Estimated by a model fitted to DFT

[estimated DFT-HSE06] 2H-tungsten diselenide in P6₃/mmc, hydrogen at an interstitial site adjacent to substitutional silver on the tungsten site: complex binding energy ((Ag_W–Hᵢ)⁺¹ formed from Ag_W⁰ + Hᵢ⁺¹, positive means attraction) = 0.31 eV
[ML-DFT-HSE06] hafnon (hafnium silicate), missing silicon atom adjacent to substitutional gallium on the silicon site: complex binding energy (neutral defects, positive means attraction) = 0.74 eV
[ML-predicted DFT-HSE06] A-lanthanum oxide, substitutional rhenium on the lanthanum site adjacent to substitutional carbon on the lanthanum site: complex binding energy ((C_La–Re_La)⁻⁴ formed from C_La⁻⁴ + Re_La⁰, positive means attraction) = 1.67 eV
[ML-predicted DFT-HSE06] cubic gallium antimonide, nickel at an interstitial site adjacent to substitutional phosphorus on the gallium site: complex binding energy (Fermi level at the valence band maximum, positive means attraction) = 0.04 eV
[surrogate DFT-HSE06] w-aluminum nitride, nickel at an interstitial site adjacent to substitutional hafnium on the aluminum site: complex binding energy ((Hf_Al–Niᵢ)⁻¹ formed from Hf_Al⁻¹ + Niᵢ⁰, positive means attraction) = 1.04 eV
[ML-DFT-HSE06] 2H-molybdenum disulfide in P6₃/mmc, vanadium at an interstitial site adjacent to substitutional chlorine on the sulfur site: complex binding energy ((Cl_S–vanadiumᵢ)⁺² formed from Cl_S⁺¹ + vanadiumᵢ⁺¹, positive means attraction) = 0.01 eV
[ML-estimated DFT-HSE06] wurtzite gallium nitride, nitrogen self-interstitial adjacent to substitutional lithium on the gallium site: complex binding energy (neutral defects, positive means attraction) = 4.07 eV
[ML-predicted DFT-HSE06] 4H-SiC in P63mc, Ga on Si's site next to interstitial N: complex binding energy ((Ga_Si–Nᵢ)⁺¹ formed from Ga_Si⁰ + Nᵢ⁺¹, positive means attraction) = 1.15 eV